ML-r2SCAN+rVV10 predicts that amorphous Zn85S7Si8 oxide (remark: a learned potential made the glass) has a density of 4.99 g/cm^3.
ML-r2SCAN with HSE06 band edges predicts that substitutional Si on the As site in CaB₉As (R3̄m, no. 166) (in the growth that favours it most) (remark: further charges may be stable) has a formation energy (EF = Eg/2) of 0.45 eV.
ML-r2SCAN gives In₆Tb₃I₂BrO₁₂ (C2/c, no. 15) (remark: without LO-TO splitting) a highest optical phonon frequency at Γ of 642 cm^-1.
ML-r2SCAN+rVV10 gives amorphous niobium zirconium boron oxide (Nb₀.₄₆Zr₀.₂₉B₀.₂₅O₂.₁₀₅) (remark: a learned potential made the glass) a formation energy of -2.99 eV per atom.
ML-r2SCAN+rVV10 gives bilayer SnP₂S₆ (remark: this method failed a lab check) a reversible work of separation per unit interface area of 0.245 J/m².
ML-r2SCAN with HSE06's shift gives amorphous bismuth tantalum hafnium oxide (Bi₀.₅₂Ta₀.₂₇Hf₀.₂₁O₁.₈₇₅) (remark: a learned potential made the glass; this method failed a lab check) a predicted Tauc gap of 3.78 eV.
ML-evGW0 predicts that Au₆Ga₉BaCs₇ (F4̄3m, no. 216) has a predicted band gap of 1.01 eV.
ML-r2SCAN predicts that amorphous magnesium silicon titanium oxide (Mg₀.₅₈Si₀.₃Ti₀.₁₂O₁.₄₂) (remark: a learned potential made the glass) has a predicted energy gap including band tails of 3.40 eV.
ML-r2SCAN with hybrid band edges gives amorphous Si₀.₉B₀.₁O₁.₁₉N₀.₅₁ deposited on GaN (remark: a learned potential made the glass; this method failed a lab check) an electron injection barrier of 3.55 eV.
ML-r2SCAN gives the Mg₂La–α-Ga₂O₃(0001) interface an interface energy E_int of -6.04 J/m².
ML-r2SCAN+D3 gives a-Te-Ga-Ge-S-Si (25 at.% Ga, 20 at.% Ge, 17 at.% S and 7 at.% Si, balance Te) (remark: a learned potential made the glass) a formation energy of -0.23 eV per atom.
ML-HSE06 predicts that amorphous As oxynitride with 28% N (remark: a learned potential made the glass) has a predicted energy gap including band tails of 3.24 eV.
ML-r2SCAN predicts that Bi₃InPt₄ (P6̄m2, no. 187) has a heat of formation of -0.32 eV per atom.
ML-HSE06 gives the (101) surface of BiSeBr (Pnma) (from the bulk band edges) an ionisation energy of 6.65 eV.
ML-r2SCAN, from the Fermi surface predicts that Ga₂RuSc₈ (C2/m, no. 12) has a directionally averaged Drude plasma energy of 1.56 eV.
ML-r2SCAN gives Ta3Cd on amorphous HfO2 (remark: a learned potential made the glass) a work per unit area to separate the interface without relaxation of 1.65 J/m².